# Machine-learning estimates for known or invented materials

Crystal	Symmetry	Functional	Predicted band gap E$_g$ [eV]
C11H17CdCl2N3	P-1	ML-HSE06	4.52
KSeO$_3$·H$_2$O	P2$_1$2$_1$2$_1$	ML-HSE06	6.00